compound, space group, theory, result
hexagonal Ta2MoFe6(11-22) surface, "P6_3mc, hexagonal", ML-r2SCAN meta-GGA, surface energy 2.89 J/m2
Tm2Se2S, C2/c, ML-HSE06 hybrid DFT, electronic permittivity 6.39
monoclinic LaB15As8P8(001) surface, "C2, monoclinic", ML-r2SCAN meta-GGA, ionization potential 4.32 eV
tetragonal MgCd3Se4, "I-42m, tetragonal", ML-r2SCAN meta-GGA, electron effective mass 0.141 m_e